Values estimated by a neural network for real and hypothetical materials

When Ra<sub>3</sub>Be<sub>2</sub>Sb<sub>4</sub> (space group C2/m) is calculated with ML-r²SCAN+rVV10, the reflectance (550 nm) is 37.1 %.
We ran ML-r²SCAN on CaMgH<sub>12</sub>C<sub>9</sub> (space group Pnma) and found that its mean longitudinal polar phonon is 35.4 meV.